{"formula": "amorphous SiO2/HfO2 interface modified by an oxide layer of 50 at.% Sr and 50 at.% Th on a cation basis", "xc": "ML-r2SCAN", "remark": "a learned potential made the glass; this method failed a lab check; the HfO2 is largely crystalline", "shift in threshold voltage [V]": -0.797}
{"formula": "amorphous SiO2/HfO2 interface modified by an oxide layer of 75 at.% Nd and 25 at.% Mo on a cation basis", "xc": "ML-r2SCAN", "remark": "a learned potential made the glass; this method failed a lab check; the HfO2 is largely crystalline", "shift in threshold voltage [V]": -0.445}
{"formula": "amorphous SiO2/HfO2 with an oxide layer of 75% Th and 25% La", "xc": "ML-r2SCAN", "remark": "a learned potential made the glass; this method failed a lab check; the HfO2 is largely crystalline", "shift in threshold voltage [V]": -0.457}
{"formula": "GaO_x-inserted amorphous SiO2/HfO2", "xc": "ML-r2SCAN", "remark": "a learned potential made the glass; this method failed a lab check; the HfO2 is largely crystalline", "shift in threshold voltage [V]": 0.134}
{"formula": "amorphous SiO2/HfO2 interface modified by an oxide layer of 75 at.% Gd and 25 at.% In on a cation basis", "xc": "ML-r2SCAN", "remark": "a learned potential made the glass; this method failed a lab check; the HfO2 is largely crystalline", "shift in threshold voltage [V]": -0.368}
{"formula": "amorphous SiO2/HfO2 with an oxide layer of 75% Li and 25% Nb", "xc": "ML-r2SCAN", "remark": "a learned potential made the glass; this method failed a lab check; the HfO2 is largely crystalline", "shift in threshold voltage [V]": -0.805}
{"formula": "amorphous SiO2/HfO2 interface modified by an oxide layer of 75 at.% Ti and 25 at.% Ra on a cation basis", "xc": "ML-r2SCAN", "remark": "a learned potential made the glass; this method failed a lab check; the HfO2 is largely crystalline", "shift in threshold voltage [V]": -0.479}
{"formula": "amorphous SiO2/HfO2 interface modified by an oxide layer of 75 at.% Eu and 25 at.% Ba on a cation basis", "xc": "ML-r2SCAN", "remark": "a learned potential made the glass; this method failed a lab check; the HfO2 is largely crystalline", "shift in threshold voltage [V]": -0.707}
{"formula": "amorphous SiO2/HfO2 interface modified by an oxide layer of 50 at.% Lu and 50 at.% V on a cation basis", "xc": "ML-r2SCAN", "remark": "a learned potential made the glass; this method failed a lab check; the HfO2 is largely crystalline", "shift in threshold voltage [V]": -0.120}
{"formula": "amorphous SiO2/HfO2 interface modified by an oxide layer of 75 at.% Th and 25 at.% Lu on a cation basis", "xc": "ML-r2SCAN", "remark": "a learned potential made the glass; this method failed a lab check; the HfO2 is largely crystalline", "shift in threshold voltage [V]": -0.329}
{"formula": "amorphous SiO2/HfO2 interface modified by an oxide layer of 50 at.% Mo and 50 at.% Zr on a cation basis", "xc": "ML-r2SCAN", "remark": "a learned potential made the glass; this method failed a lab check; the HfO2 is largely crystalline", "shift in threshold voltage [V]": -0.177}
{"formula": "amorphous SiO2/HfO2 interface modified by an oxide layer of 75 at.% Lu and 25 at.% Gd on a cation basis", "xc": "ML-r2SCAN", "remark": "a learned potential made the glass; this method failed a lab check; the HfO2 is largely crystalline", "shift in threshold voltage [V]": -0.292}